# ML estimates for known or invented materials (not simulated directly)

Calculations on Al0.42Si0.34Y0.24O1.67 glass with ML-DFT-HSE06 (remark: a learned potential made the glass) yield an estimated bandgap energy with band tails included of 5.60 eV.
Calculations on Ge0.35Sb0.23Se0.42 glass with ML-r²SCAN+D3 (remark: a learned potential made the glass) yield an estimated band gap excluding tail states of 1.20 eV.
With ML-DFT-r2SCAN, we obtain for Ga0.65Sr0.28Ti0.07O1.395 glass (remark: a learned potential made the glass) an estimated bandgap energy with band tails included of 3.42 eV.
With ML-r²SCAN+D3, we obtain for Ga0.08Ge0.27S0.65 glass (remark: a learned potential made the glass) an estimated band gap excluding tail states of 2.20 eV.
Calculations on Ge0.45Si0.1S0.45 glass with ML-r²SCAN+D3 (remark: a learned potential made the glass) yield an estimated band gap excluding tail states of 1.57 eV.
With ML-DFT-r2SCAN, we obtain for Si0.37Ta0.34Mg0.21Al0.08O1.92 glass (remark: a learned potential made the glass) an estimated bandgap energy with band tails included of 3.90 eV.
With ML-DFT-r2SCAN, we obtain for silicon aluminum strontium oxynitride glass (Al/(Si+Al+Sr) = 0.36, Sr/(Si+Al+Sr) = 0.1, N/(N+O) = 0.16) (remark: a learned potential made the glass) an estimated bandgap energy with band tails included of 3.71 eV.
With ML-DFT-HSE06, we obtain for La0.7Y0.16Si0.14O1.57 glass (remark: a learned potential made the glass) an estimated bandgap energy with band tails included of 4.99 eV.
With ML-DFT-r2SCAN, we obtain for amorphous Al51Si40Ti9 oxide (remark: a learned potential made the glass) an estimated bandgap energy with band tails included of 3.16 eV.
With ML-DFT-HSE06, we obtain for As0.57Sb0.28Te0.15 glass (remark: a learned potential made the glass) an estimated band gap excluding tail states of 1.33 eV.
Calculations on lanthanum silicon aluminum oxynitride glass (Si/(La+Si+Al) = 0.31, Al/(La+Si+Al) = 0.05, N/(N+O) = 0.17) with ML-DFT-r2SCAN (remark: a learned potential made the glass) yield an estimated bandgap energy with band tails included of 3.32 eV.
With ML-DFT-r2SCAN, we obtain for non-crystalline Ti–Al–Sr–O (17.1 at.% Ti, 13.7 at.% Al, 7.2 at.% Sr and 62 at.% O) (remark: a learned potential made the glass) an estimated bandgap energy with band tails included of 3.36 eV.
Calculations on amorphous Ge17Sb17Al8Te52Se6 with ML-r²SCAN+D3 (remark: a learned potential made the glass) yield an estimated band gap excluding tail states of 1.11 eV.
With ML-DFT-HSE06, we obtain for aluminum silicon oxynitride glass (Si/(Al+Si) = 0.37, N/(N+O) = 0.33) (remark: a learned potential made the glass) an estimated bandgap energy with band tails included of 4.27 eV.
Calculations on Ge0.14Se0.86 glass with ML-r²SCAN+D3 (remark: a learned potential made the glass) yield an estimated band gap excluding tail states of 1.72 eV.
With ML-r²SCAN+D3, we obtain for Si0.19Sb0.03Se0.78 glass (remark: a learned potential made the glass) an estimated band gap excluding tail states of 1.85 eV.